Calculated results with some random noise added

Mg occupying one Si site in the first coordination shell of one O atom in an interstitial position in β-Si3N4 was studied in approximate HSE06 (remark: Mg_Si–O_i(+1) can rearrange into a lower defect; Mg_Si–O_i can rearrange into a lower defect), where its energy gain upon Mg_Si(0) + O_i(+1) → Mg_Si–O_i(+1) equals 1.56 eV.
Li on Ga's site next to Li on Ga's site in beta-Ga2O3 (C2/m) was studied in approximate HSE06, where its binding energy for all-neutral constituents equals 1.96 eV.
Within approximate HSE06, the Na-on-Zn substitution in the first coordination shell of the Cl-on-S substitution in zinc-blende ZnS is found to have a binding energy of the neutral pair of 3.39 eV.
A nearest-neighbor pair of an O atom at an interstitial site and a B atom occupying a C site in 4H-SiC was studied in approximate HSE06, where its binding energy associated with B_C(+1) + O_i(+1) → B_C–O_i(+2) equals 3.09 eV.